Estimates for ideal, clean interfaces

Pm-3m TiIr3(100) on R-3m Bi2Te3(0001) by ML-predicted r²SCAN+rVV10 (remark: this method failed a lab check: work of separation) -> separation work 2.03 J m⁻²
Nb(110) in contact with aluminium diboride-structured MgB$_2$(10−11) by ML-predicted r²SCAN+rVV10 (remark: this method has passed no lab check, and failed one on pairs that react) -> ideal work of separation (W$_{sep}$) 3.74 J m⁻²
Fm-3m Co2FeAl(110) on Pm-3m TbZn(110) by ML-predicted r²SCAN+rVV10 -> separation work 3.2 J m⁻²
P4/mmm MnPt(110) on Fd-3m ZrMo2(110) by ML-predicted r²SCAN+rVV10 -> separation work 4.19 J m⁻²